Surrogate-model predictions for materials that may not exist:

ML-r2SCAN run on Ca2O4ZnGa3 (space group P-4m2) finished: resistivity times mean free path along best axis = 18.6 ×10⁻¹⁶ Ω m²
ML-r2SCAN run on tetragonal Be5PtTe6 (space group #115), calculated at 300 K finished: four phonon percent of heat carrying phonons scattering = 9.2